Sc2AlGe2BO10 in P-1, No. 2 was studied in ML-DFT-r2SCAN, where its total infrared intensity equals 14584 km/mol.
ordered Mg2.5Zn2.5Ag in C2/m, No. 12 was studied in ML-DFT-r2SCAN, where its interband ε2 (1.25 eV) equals 40.5.
A neutral S vacancy (V(S)) in MnS2 in C2/m, No. 12 (S-rich regime) was studied in ML-r²SCAN+rVV10, where its change of net moment equals 1.47 μB.
Within ML-HSE06 + spin-orbit coupling, Al0.875Ga0.125As0.8125P0.1875/In0.125Ga0.875As0.875P0.125 on GaAs(001) is found to have a predicted second layer's gap of 1.23 eV.